Every entry in this file is a machine-learned estimate of what the listed functional would return, not a calculated or measured result. Some random noise has been added.

If ML-estimated r2SCAN is used for the CuAu(101)/NaF(001) (rock salt structure) boundary decorated with 0.60 ML of H (remark: not checked against measurements), the resulting interfacial work of separation is 0.2 J/m².
The value we adopt for the ML-estimated r2SCAN relaxed separation work of RuAl(110) in contact with Mg-ended cubic perovskite-type KMgF3(001) across an interface containing S at 7.4 atoms per nm² (remark: not checked against measurements) is 0.1 J/m².
Result for olivine-type BeAl2O4(101) coated with TiAl(101), with a sheet density of 3.5e14 Cl atoms per cm² at the boundary (remark: not checked against measurements), ML-estimated r2SCAN level, relaxed separation work: 0.2 J/m².
Turning to Rh(111) on TiO2(110) (rutile structure) with 6.5 atoms/nm² of B where the two meet (remark: not checked against measurements), the ML-estimated r2SCAN relaxed separation work (lower of the values for leaving the impurity on the film or on the substrate) amounts to about 1.8 J/m2.
Estimated work of adhesion (energy per area to part the interface into relaxed surfaces, leaving the impurity where the energy is lower) for an interface holding S at 1 monolayer coverage between W(110) and PtCoO2(11-20) (delafossite structure) (remark: this method has passed no lab check, and failed one on pairs that react) (ML-estimated r2SCAN+rVV10): 1.4 J/m2.
